* monoclinic Tl₃Y₂PuS₆ (010) surface (space group C2/m, monoclinic): ML-r2SCAN+rVV10 surface energy 0.62 J/m2
* In₀.₄₃₇₅Ga₀.₅₆₂₅As₀.₉₃₇₅Sb₀.₀₆₂₅/ZnSe₁₋ₓTeₓ (x = 0.1875) heterojunction on InP(001): ML-HSE06 with spin–orbit coupling (remark: this method failed a lab check) electron barrier from the first layer into the second 0.65 eV
* PbSnO3/K0.5Ag0.5NbO3 on Ba0.5Ca0.5SnO3(001): an ML model of a dielectric-dependent hybrid with spin–orbit coupling (remark: this method failed a lab check) electron barrier from the first layer into the second -0.53 eV
* monoclinic Ca₂CrVO₆ (space group P2₁/c, monoclinic): ML-r2SCAN+U predicted band gap 1.01 eV
* monoclinic AuTaSe (space group P2/m, monoclinic): ML-r2SCAN+rVV10 shear modulus 30.4 GPa
* cubic Fe₉Se₈ (space group Fm-3m, cubic): ML-r2SCAN plasma frequency 0.97 eV
* Ir(111) contact to single-layer HfS₂: ML-r2SCAN+rVV10 unrelaxed work of separation 1.37 J/m²
* Ag(001)/β-gallia-type Ga₂O₃(100) interface: ML-r2SCAN+rVV10 with HSE06 band edges electron barrier 0.35 eV
* monoclinic SmAcBe₂O₅ (space group C2, monoclinic): ML-r2SCAN+U shear modulus 82 GPa
* orthorhombic Na₃LiAg₅Cl₁₀ (space group Imma, orthorhombic): ML-r2SCAN+D4 shear modulus 11.5 GPa
* BaReO3 (space group Pm-3m), (110) surface: ML-r2SCAN surface energy 1.49 J/m2
* orthorhombic La₆ZnSi₂ (space group Immm, orthorhombic): ML-r2SCAN formation energy -0.44 eV/atom
* orthorhombic SrCuScS₃ (space group Cmcm, orthorhombic), interchange of one Cu atom and one Sr atom, charge: 0: ML-r2SCAN energy to exchange two nearby atoms 2.87 eV
* Pm-3m YAg(100) on Fm-3m TiC(100): ML-r2SCAN+rVV10 (remark: this method failed a lab check) work of separation 2.63 J/m²
* AlₓGa₁₋ₓP (x = 0.5625)/InₓAl₁₋ₓP (x = 0.1875) heterojunction on GaAs(001): ML-HSE06 with spin–orbit coupling (remark: this method failed a lab check) hole barrier from the first layer into the second 0.21 eV
* monoclinic Na₆Y₄InGaBi₂Se₁₅ (space group C2/m, monoclinic): ML-r2SCAN+rVV10 hole mass 0.92 m_e